# Approximate values from a learned model for possibly hypothetical materials

We ran ML-HSE06 on CaMo6Te8 in R-3 and found that its estimated band gap is 0.00 eV.
We ran ML-r2SCAN on the (110) surface of Fe5In2Ga in I4/mcm and found that its work function is 4.35 eV.